Estimates for ideal, clean interfaces

Within ML-r²SCAN+rVV10, P4/mmm CoPt(001) on P-3m1 MgCl2(0001) (remark: this method failed a lab check: work of separation) is found to have a work of separation of 0.2 J/m².
I4/mcm W2B(101) on Fm-3m K2Pt(110) was studied in ML-r²SCAN+rVV10 (remark: this method failed a lab check: work of separation), where its work of separation equals 1.91 J/m².
Within ML-r²SCAN+rVV10, Fm-3m ScAs(100) on C2/m Nb6C5(021) is found to have a work of separation of 1.76 J/m².
Within ML-r²SCAN+rVV10, NaInSe₂(112̄0) covered by Nd₂O₂S(0001) is found to have a work of separation of 0.66 J/m².
Within ML-r²SCAN+rVV10, the Pb(111)/NaTaO₃(010) (orthorhombic perovskite type) interface (remark: this method failed a lab check: a work of adhesion's change between two substrates) is found to have a work of separation of 0.45 J/m².
MgSe₂(110) covered by AlP(110) was studied in ML-r²SCAN+rVV10, where its work of separation equals 1.1 J/m².
the Al(111)/TiB(210) (FeB type) interface was studied in ML-r²SCAN+rVV10 (remark: this method has passed no lab check, and failed one on pairs that react), where its work of separation equals 3.43 J/m².
Pm-3m YAg(110) on P4/nmm SmSF(001) was studied in ML-r²SCAN+rVV10 (remark: this method failed a lab check: work of separation), where its work of separation equals 1.77 J/m².
KSmS₂(101̄4) covered by Cs₂GeF₆(110) was studied in ML-r²SCAN+rVV10, where its work of separation equals 0.38 J/m².
Within ML-r²SCAN+rVV10, NbP(101) covered by YH₂(111) is found to have a work of separation of 2.54 J/m².
K(100) covered by SrRuO₃(010) was studied in ML-r²SCAN+rVV10, where its work of separation equals 1.98 J/m².
CoGe₂(201) covered by PrPt₂(110) was studied in ML-r²SCAN+rVV10, where its work of separation equals 2.93 J/m².